Approximate values from a learned model for known or invented materials (not calculations)

With ML-r²SCAN+rVV10 with HSE06 band edges, we obtain for a film of Ti(0001) on YOF(0001) a Schottky barrier Φ_n of 1.89 eV.
Calculations on Pb(001) on B2O3(01−11) (trigonal boria structure) with ML-r²SCAN+rVV10 with HSE06 band edges yield a Schottky barrier Φ_n of 2.64 eV.
Calculations on a film of Zn(0001) on baddeleyite-type HfO2(111) with ML-r²SCAN+rVV10 with HSE06 band edges yield a Schottky barrier Φ_n of 1.50 eV.
With ML-r²SCAN+rVV10 with HSE06 band edges, we obtain for Au(111) on Y2Si2O7(110) (thortveitite structure) a Schottky barrier Φ_n of 3.41 eV.
With ML-r²SCAN+rVV10 with HSE06 band edges, we obtain for a film of Pb(001) on BeAl2O4(101) a Schottky barrier Φ_n of 4.61 eV.
With ML-r²SCAN+rVV10 with HSE06 band edges, we obtain for a film of Ru(0001) on BaSO4(100) a Schottky barrier Φ_n of 3.30 eV.
With ML-r²SCAN+rVV10 with HSE06 band edges, we obtain for a film of Au(111) on TiO2-terminated BaTiO3(001) a Schottky barrier Φ_n of 0.54 eV.
Calculations on a film of Zn(0001) on MgTiO3(10−14) with ML-r²SCAN+rVV10 with HSE06 band edges yield a Schottky barrier Φ_n of 0.90 eV.
With ML-r²SCAN+rVV10 with HSE06 band edges, we obtain for a film of Rh(001) on MgTiO3(0001) a Schottky barrier Φ_n of 1.98 eV.
With ML-r²SCAN+rVV10 with HSE06 band edges, we obtain for a film of CuPd(110) on rutile-type GeO2(101) a Schottky barrier Φ_n of 0.82 eV.
With ML-r²SCAN+rVV10 with HSE06 band edges, we obtain for Tl(0001) on SiC(10−10) (4H structure) a Schottky barrier Φ_n of 1.71 eV.
With ML-r²SCAN+rVV10 with HSE06 band edges, we obtain for NiAl(110) on HfGeO4(001) (scheelite structure) a Schottky barrier Φ_n of 1.73 eV.